These calculated values have been blurred a little, so none is exact

monoclinic HfO2, nearest-neighbor pair of a Cu_i interstitial and a zirconium atom occupying a hafnium site / approximate HSE06 / charge-conserving binding energy for Zr_Hf(0) + Cu_i(-1) → Zr_Hf–Cu_i(-1): 0.1 eV